Estimates from a network trained on simulations for materials that may not exist:

Formula & Symmetry & Method & Characteristic Debye temperature Θ [K] \\
\hline
Au3 Ga1 Pt2 Rh12 Zn6 & I$\bar{4}$2m & ML-r²SCAN+rVV10 & 326 \\
V3Mo2 & C2/m & ML-r2SCAN & 360 \\
Bi5 Ti4 Zr1 & P4/mmm & ML-r2SCAN & 246 \\
In3Ag2Au & P2/m & ML-r2SCAN & 148 \\